Estimated by a model fitted to DFT

compound  space group  system  functional  remark  result
GaAs  F-43m  Co migration by the interstitial mechanism, zinc-blende, charge 0  ML-estimated r2SCAN  -  migration barrier 0.29 eV
cubic CaF2  -  Cl_F-Ge_Ca complex  ML-predicted HSE06  -  binding energy (Fermi level at mid-gap) 1.43 eV
InGaZnO4  P2/m  first-neighbour pair formed by interstitial N and a single Re atom replacing Zn, an ordered alloy  surrogate HSE06  shallow levels aren't counted  E(+3/+2) − E_VBM 1.48 eV
bulk 2H-WSe2  -  first-neighbour pair formed by a single Si atom replacing W and one K atom in an interstitial position  ML-HSE06  -  binding energy of the 0 complex 0.55 eV
HfZrO4  Pc  first-neighbour pair formed by a single Na atom replacing Zr and substitutional C on the Zr site, an ordered alloy  ML-HSE06  -  binding energy (positive if they attract) (C_Zr(-2) + Na_Zr(-3) → C_Zr–Na_Zr(-5)) -0.15 eV
hexagonal La2O3  P-3m1  F_O-Mg_La complex  ML-predicted HSE06  -  fixed-charge binding energy (q = +1) 0.27 eV
bixbyite In2O3  -  P-on-O substitution next to the Sr_In substitutional defect  ML-predicted HSE06  -  complex binding energy for total charge +2 1.64 eV
bixbyite Y2O3  -  Co_i defect and Si at a site normally held by Y on neighbouring sites  surrogate HSE06  -  fixed-charge binding energy for Si_Y(+1) + Co_i(+1) → Si_Y–Co_i(+2) 0.61 eV
ZnTe  F-43m  interstitial Nb diffusion, zinc-blende, charge +1  surrogate r2SCAN  -  migration barrier 1.18 eV
beta-Si3N4  P63/m  I_N substitution paired with interstitial H  surrogate HSE06  shallow levels aren't counted  transition level below conduction band (+3/+1) 4.19 eV
Al2O3  -  As in interstitial configuration with charge +1, θ-phase  surrogate HSE06  -  diffusion barrier 0.56 eV
β-Ga2O3  -  Cl_O-Mo_Ga complex  surrogate HSE06  -  binding energy (positive if they attract) (Fermi level at the conduction band's bottom) 0.02 eV
cubic InP  F-43m  single Ni interstitial directly beside substitutional As on the In site  ML-HSE06  -  binding energy (attraction positive) for As_In(+2) + Ni_i(0) → As_In–Ni_i(+2) 0.24 eV
polar orthorhombic HfO2  -  As_Hf substitutional defect with Lu substituting for Hf as its nearest neighbour  ML-predicted HSE06  -  binding energy for all-neutral constituents 3.43 eV
monoclinic ZrO2  -  complex of a Ca atom occupying a Zr site and the Zr vacancy  estimated HSE06  shallow levels aren't counted  depth of the -4/-6 level below the CBM 2.54 eV
2H-MoS2  P63/mmc  S_Mo-H_i complex  ML-estimated HSE06  shallow levels aren't counted  transition level below conduction band (0/-1) 0.73 eV
ZnS  -  interstitial Ga [+3], zinc-blende  ML-predicted HSE06  -  diffusion barrier 1.45 eV
diamond-cubic Ge  -  complex of N at an interstitial site and S at a site normally held by Ge at nearest-neighbour separation  surrogate HSE06  -  binding energy (positive if they attract) (Fermi level at the valence band's top) 0.95 eV
bixbyite Sc2O3  -  Hf_Sc substitution paired with indium substituting for scandium  ML-estimated HSE06  -  binding energy (positive if they attract) (Hf_Sc(+1) + In_Sc(0) → Hf_Sc–In_Sc(+1)) 0.05 eV
ZnO  P63mc  fluorine migration by the interstitial mechanism, wurtzite, charge +1  ML-predicted r2SCAN  -  energy barrier for diffusion (excluding formation) 1.39 eV
diamond cubic Si  Fd-3m  H interstitial adjacent to an interstitial Li atom  estimated HSE06  -  binding energy in the neutral charge state 1.59 eV
C  Fd-3m  O on C's site next to interstitial Cu  surrogate HSE06  -  charge-conserving binding energy for O_C(0) + Cu_i(0) → O_C–Cu_i(0) 3.38 eV
MgO  Fm-3m  F on the O sublattice and As occupying one O site on neighbouring sites  estimated HSE06  shallow levels aren't counted  transition level above valence band (+1/0) 2.62 eV
CuAu-I ordered InGaAs2  -  La_Ga-H_i pair, an ordered alloy  ML-predicted HSE06  -  binding energy (attraction positive) for La_Ga(0) + H_i(+1) → La_Ga–H_i(+1) 0.27 eV